LiZnAs in F-43m, #216 by ML-r2SCAN (remark: without LO-TO splitting) -> ω_max(Γ) 328 cm^-1